These calculated values have been blurred a little, so none is exact

Calculations on a complex of Hf-site Sc and Hf-site In in baddeleyite-type hafnium(IV) oxide with approximate HSE yield a binding energy for (In<sub>Hf</sub>-Sc<sub>Hf</sub>)<sup>0</sup> formed from In<sub>Hf</sub><sup>0</sup> + Sc<sub>Hf</sub><sup>0</sup> (energy released on pairing) of -0.22 eV.